Estimates, from a fitted model

Columns: ML-estimated fundamental band gap [electron volts]; ML-estimated Young's modulus [GPa]; ML-estimated thermal conductivity κ [W/(m K)]
CsCd4Ga5Se12, 2.28, 43.9, 1.03
K0.8Na0.2SnAsS4, 2.17, 27.4, 0.87
K3Bi2Cl9, 3.07, 20.0, 0.476
Sn4S7, 1.72, 51, 2.53
Rb0.95K0.05DyO2, 5.35, 130, 2.89
CuGa0.1In0.9Te2, 1.02, 53, 3.44
TaCu3O4, 1.88, 69, 1.95
Cu2AgPS4, 2.44, 69, 0.81
Rb3CoB5O10, 3.56, 62, 2.29
InAs0.99P0.01, 0.39, 71, 17.0
K3V2AsSe11 [Cc], 1.27, 22.5, 0.68
NaIn(SnSe3)2, 1.82, 31.9, 0.87
Sb4Te3Ru3W2O24, 1.98, 109, 2.30
SrSbH3O5, 4.26, 79, 1.76
Cu0.88Na0.099Cs0.001InTe2 [I-42d], 0.97, 44.4, 2.10
Ag3VS4, 1.28, 26.8, 0.82
TiIrSb0.25Bi0.75, 1.47, 147, 6.6
bromine pentoxide [P21/c], 3.87, 27.7, 2.24
Sr3Er2(PS4)4, 3.14, 46.8, 1.01
CuAlNb2Se6 [P-31c], 0.93, 75, 1.48
LaBi2O4F, 2.57, 98, 1.35
Eu3Al2N4, 1.27, 161, 4.70
In3AlSb4, 0.63, 60, 5.3
Zn2NCl0.56Br0.44, 3.17, 82, 3.33